Machine-learning estimates, not calculations

cubic MgPd(110) covered by fluorite-type PtIn2(111)
functional: ML-predicted r2SCAN+rVV10
work of separation W_sep: 1.76 J/m²

Fm-3m NaI(110) on Fddd RuAl2(111)
functional: ML-predicted r2SCAN+rVV10
work of separation W_sep: 0.47 J/m²

WC-type ZrTe(11-20) covered by bcc Cr(110)
functional: ML-predicted r2SCAN+rVV10
work of separation W_sep: 2.31 J/m²

rhombohedral LaCuO3(11-20) covered by cubic Sc3InN(110)
functional: ML-predicted r2SCAN+rVV10
work of separation W_sep: 5.36 J/m²

P4/mmm TiAlN2(001) [rock salt (100)] on I4/mcm V5Si3(100)
functional: ML-predicted r2SCAN+rVV10
work of separation W_sep: 3.37 J/m²

trigonal La2O3(01-11) covered by cubic CeO2(111)
functional: ML-predicted r2SCAN+rVV10
work of separation W_sep: 1.61 J/m²

hexagonal YCu5(10-10) covered by hexagonal PtSb(10-10)
functional: ML-predicted r2SCAN+rVV10
work of separation W_sep: 2.34 J/m²

cubic CsCl(110) covered by tetragonal Th2N2Te(103)
functional: ML-predicted r2SCAN+rVV10
work of separation W_sep: 0.38 J/m²

Pm-3n V3Si(110) on R-3c Ni3C(10-14)
functional: ML-predicted r2SCAN+rVV10
work of separation W_sep: 6.19 J/m²

tetragonal Ta5Si3(101) covered by cubic Pd3Sn(111)
functional: ML-predicted r2SCAN+rVV10
work of separation W_sep: 3.5 J/m²

P63/mmc Mg(0001) on R-3m RbDyO2(10-11)
functional: ML-predicted r2SCAN+rVV10
remark: this method failed a lab check: work of separation
work of separation W_sep: 0.31 J/m²

hexagonal Ti2AlC(0001) covered by hexagonal CuS(0001)
functional: ML-predicted r2SCAN+rVV10
work of separation W_sep: 5.33 J/m²

tetragonal CdZnTe2(001) [zincblende (100)] covered by monoclinic SrBi2O4(100)
functional: ML-predicted r2SCAN+rVV10
work of separation W_sep: 0.42 J/m²

hexagonal SrPd5(10-10) covered by tetragonal Nb3Si2(100)
functional: ML-predicted r2SCAN+rVV10
work of separation W_sep: 4.51 J/m²

Imm2 Cu2SnTe3(010) on C2/c Nb2O5(100)
functional: ML-predicted r2SCAN+rVV10
remark: this method failed a lab check: work of separation
work of separation W_sep: 0.27 J/m²

cubic Ir(110) covered by tetragonal Zr5Te4(100)
functional: ML-predicted r2SCAN+rVV10
work of separation W_sep: 3.71 J/m²